# Machine-learning estimates for real and hypothetical materials

[ML-r2SCAN+rVV10] NiAl(110)–SnO2-terminated BaSnO3(001) interface (remark: this method failed a lab check): ideal work of separation = 1.95 J m⁻²